{"compound": "Co3SnLa2", "space_group": "Pmm2", "method": "ML-DFT-r2SCAN", "figure of merit ρ0λ [×10⁻¹⁶ Ω m²]": 40.3}
{"compound": "Ni6InSbS9", "space_group": "C222", "method": "ML-DFT-r2SCAN", "figure of merit ρ0λ [×10⁻¹⁶ Ω m²]": 114}
{"compound": "InCu6CrN2", "space_group": "P4/mmm", "method": "ML-DFT-r2SCAN", "figure of merit ρ0λ [×10⁻¹⁶ Ω m²]": 23.2}
{"compound": "Co4Pd2Pt", "space_group": "Cmmm", "method": "ML-DFT-r2SCAN", "figure of merit ρ0λ [×10⁻¹⁶ Ω m²]": 9.0}
{"compound": "Ir3SiC", "space_group": "Pm-3m", "method": "ML-DFT-r2SCAN", "figure of merit ρ0λ [×10⁻¹⁶ Ω m²]": 11.7}
{"compound": "Ru4Ga3Ba4O3", "space_group": "C2/m", "method": "ML-DFT-r2SCAN", "figure of merit ρ0λ [×10⁻¹⁶ Ω m²]": 36.1}
{"compound": "Lu2SbSe4", "space_group": "C2/m", "method": "ML-DFT-r2SCAN", "figure of merit ρ0λ [×10⁻¹⁶ Ω m²]": 59.5}
{"compound": "Al2Mg3", "space_group": "P42/mnm", "method": "ML-DFT-r2SCAN", "figure of merit ρ0λ [×10⁻¹⁶ Ω m²]": 13.8}
{"compound": "Cu2Mg5Ca", "space_group": "Immm", "method": "ML-DFT-r2SCAN", "figure of merit ρ0λ [×10⁻¹⁶ Ω m²]": 11.1}
{"compound": "V3Mn2ThSb4As", "space_group": "P4/mbm", "method": "ML-DFT-r2SCAN", "figure of merit ρ0λ [×10⁻¹⁶ Ω m²]": 37.7}
{"compound": "Be4Rh4Ba", "space_group": "P42/n", "method": "ML-DFT-r2SCAN", "figure of merit ρ0λ [×10⁻¹⁶ Ω m²]": 15.7}
{"compound": "Ti2La2Ge2C", "space_group": "I4/mmm", "method": "ML-DFT-r2SCAN", "figure of merit ρ0λ [×10⁻¹⁶ Ω m²]": 39.3}
{"compound": "Sc2Nb9", "space_group": "C2/m", "method": "ML-DFT-r2SCAN", "figure of merit ρ0λ [×10⁻¹⁶ Ω m²]": 10.0}
{"compound": "Al3Sn4", "space_group": "C2/m", "method": "ML-DFT-r2SCAN", "figure of merit ρ0λ [×10⁻¹⁶ Ω m²]": 10.2}
{"compound": "Hf8Ti6Ge9O2", "space_group": "P4/mmm", "method": "ML-DFT-r2SCAN", "figure of merit ρ0λ [×10⁻¹⁶ Ω m²]": 23.9}
{"compound": "Sn2Al3CuSc3", "space_group": "P-62m", "method": "ML-DFT-r2SCAN", "figure of merit ρ0λ [×10⁻¹⁶ Ω m²]": 18.8}